# Approximate values from a learned model

TaS in P-6m2, (10-10) surface / ML-r2SCAN+rVV10 / surface energy: 1.24 J/m²
Y3SnS in Cmcm, (011) surface / ML-r2SCAN meta-GGA / surface energy: 1.01 J/m²
Ti12NbAg3Os16 in Im-3m, (110) surface / ML-r2SCAN meta-GGA / surface energy: 2.82 J/m²
WCr2Ge in P4/nmm, (001) surface / ML-r2SCAN meta-GGA / surface energy: 1.16 J/m²
Cr₂Ni₆Pd(101) in C2/m / ML-r2SCAN meta-GGA / surface energy: 2.22 J/m²
Zn₂Nb₂Se₇(103) in P-1 / ML-GGA-PBEsol / surface energy: 0.23 J/m²
Sr₂Cu₇SbP₅(105) in I4/mmm / ML-r2SCAN meta-GGA / surface energy: 0.64 J/m²
RhNi₃(110) in Im-3m / ML-r2SCAN meta-GGA / surface energy: 2.36 J/m²
TaNb₃O₅(10-3) in Cm / ML-GGA-PBEsol / surface energy: 1.63 J/m²
MgPt₄(120) in I4/m / ML-r2SCAN meta-GGA / surface energy: 1.81 J/m²
SrCa₇Zn₈O₁₆(31-1) in Cm / ML-r2SCAN meta-GGA / surface energy: 1.04 J/m²
ThTe₂I₂(11-1) in C2/m / ML-r2SCAN+rVV10 / surface energy: 0.19 J/m²
TiSi₂B₄(150) in Immm / ML-r2SCAN meta-GGA / surface energy: 1.64 J/m²
ScAl2N3 in Imm2, (010) surface / ML-r2SCAN meta-GGA / surface energy: 1.96 J/m²
Na₅InSi₂(110) in Ibam / ML-r2SCAN meta-GGA / surface energy: 0.33 J/m²
RbFe(CO₃)₂(10-11) in R3 / ML-GGA-PBEsol / surface energy: 0.31 J/m²
Al₇Zn₄FeTe₁₆(010) in Aem2 / ML-r2SCAN+rVV10 / surface energy: 0.46 J/m²
Co2BeSi in P21/m, (10-3) surface / ML-r2SCAN meta-GGA / surface energy: 2.28 J/m²
Gd₃Sc₆Au₂(211) in Im-3m / ML-r2SCAN meta-GGA / surface energy: 1.16 J/m²
IrRu₂Cr₃(40-3) in C2/m / ML-r2SCAN meta-GGA / surface energy: 2.47 J/m²
Sr2Au3GaGe4 in P-4m2, (001) surface / ML-r2SCAN meta-GGA / surface energy: 0.86 J/m²
CdBeTe₂(100) in Pna2₁ / ML-r2SCAN meta-GGA / surface energy: 0.28 J/m²
Sc₂C(001) in Pbcn / ML-r2SCAN meta-GGA / surface energy: 1.60 J/m²
CaHfAs₂(11-23) in R-3m / ML-r2SCAN meta-GGA / surface energy: 0.84 J/m²